Estimates, from a fitted model

# ML-estimated fundamental band gap [electronvolts]; ML-estimated Young's modulus [GPa]; ML-estimated heat of formation [eV per atom]; ML-estimated linear thermal expansion coefficient [10⁻⁶/K]; ML-estimated average volume per atom [Å³ per atom]
Zn3.84Pt0.16Ge3Se9Cl2 is 2.12 42.9 -0.68 11.2 25.5
SbTeBr is 1.35 28.6 -0.33 24.4 31.8
FeYSO is 1.46 113 -2.22 11.2 16.12
Ba2In0.95Ga0.05SbSe5 is 1.93 50 -1.31 14.1 29.7
SiH2F2 is 8.93 11.4 -1.60 31.9 14.35
AlSr2SbO6 is 4.39 265 -2.91 9.0 11.68
Zn2CsBCl2O3 is 6.34 34.0 -2.10 17.5 22.4
LaKGeSe4 is 2.46 31.4 -1.35 18.8 29.7